Task: estimate the ML-DFT (PBEsol) result for Y3SnSe2 (No. 6).
Answer: heat of formation -1.49 eV per atom

Q: What does ML-r2SCAN+rVV10 give for the Bi2Te2Se bilayer (remark: this method failed a lab check)?
A: The work of separation W_sep is 0.294 J/m².

Q: What does ML-r2SCAN with HSE06 band edges give for Fe on Ge's site in Ba2GeO4 (P21/c) (remark: further charges may be stable)?
A: The (0/-1) acceptor level above the valence band is 2.82 eV.

Q: What does ML-HSE06 on a learned potential's paths give for Pa vacancy (V(Pa)) diffusion in Rb6PaO6 (No. 148) (ion charge: 2, path: the easiest)?
A: The migration energy barrier is 2.38 eV.

Task: estimate the ML-r2SCAN+U result for AgNiP3O9 (No. 146).
Answer: predicted band-gap energy 3.80 eV

Q: What does ML-r2SCAN meta-GGA give for MgGe2O5 (No. 55)?
A: The shear modulus G is 91 GPa.

Task: estimate the ML-r2SCAN+rVV10 result for Mg8AlBi6 (No. 148).
Answer: plasma frequency 2.25 eV

Task: estimate the ML-r2SCAN meta-GGA result for Ca6Ga15Co4Cu9 (C2/m).
Answer: plasma frequency 2.66 eV

Q: What does ML-r2SCAN+rVV10 with HSE06 band edges give for Cu2SiS3 (010) (Cc) with a CuInTe2 (110) (I-42d) overlayer, lattice match 2?
A: The valence band offset of CuInTe2 with respect to Cu2SiS3 is 0.60 eV.

Task: estimate the ML-r2SCAN meta-GGA result for HfSi2 on GaN(0001).
Answer: interfacial energy per unit area (γ_int) 0.32 J/m²

Q: What does ML-r2SCAN+rVV10 give for amorphous Al76Bi24 oxide (remark: a learned potential made the glass)?
A: The formation energy per atom (E_form) is -2.77 eV per atom.

Q: What does ML-HSE06 hybrid DFT give for BaGaSnH (No. 156)?
A: The predicted band-gap energy is 0.79 eV.

Task: estimate the ML-r2SCAN+rVV10 with HSE06 band edges result for BaTiO3 (010) (Amm2) with a ScF3 (110) (Pm-3m) overlayer.
Answer: valence band offset of ScF3 with respect to BaTiO3 -3.24 eV

Task: estimate the ML-r2SCAN meta-GGA result for glassy HfAs (atomic ratio Hf:As = 58:42) (remark: a learned potential made the glass).
Answer: low-frequency dielectric constant 18.3

Task: estimate the ML-r2SCAN+rVV10 with HSE06 band edges result for Bi (0001) deposited on Li2O (111) (antifluorite structure).
Answer: barrier height Φ_Bn 5.28 eV

Q: What does ML-r2SCAN with HSE06 band edges give for LaPd5/ZnO (0001) (remark: this method failed a lab check)?
A: The barrier height Φ_Bn is -0.60 eV.

Task: estimate the ML-GW (G0W0@HSE06) result for CsBiCuCl5 (C2/c).
Answer: predicted band-gap energy 2.90 eV

Q: What does ML-r2SCAN meta-GGA give for FeInReO6 (No. 113)?
A: The shear modulus G is 76 GPa.

Task: estimate the ML-r2SCAN meta-GGA result for Ce2CoIn8 (P4/mmm).
Answer: B_0 62 GPa

Task: estimate the ML-r2SCAN meta-GGA result for ScAs on In2AsP(001).
Answer: interfacial energy per unit area (γ_int) 0.72 J/m²

Q: What does ML-RPBE give for the (010) surface of BaTi4S6 (Cmcm)?
A: The RPBE adsorption energy of S is -1.12 eV.

Task: estimate the ML-r2SCAN+rVV10 with HSE06 band edges result for LaSF (101) (P4/nmm) with a BaMg2As2 (10-11) (P-3m1) overlayer, lattice match 4.
Answer: valence band offset of BaMg2As2 with respect to LaSF 1.90 eV

Q: What does ML-r2SCAN meta-GGA give for Sc6SeO12 (No. 148)?
A: The low-frequency dielectric constant is 19.4.

Q: What does ML-r2SCAN meta-GGA give for the (201) CsTaTeO6 surface (No. 91)?
A: The surface energy σ is 1.15 J/m².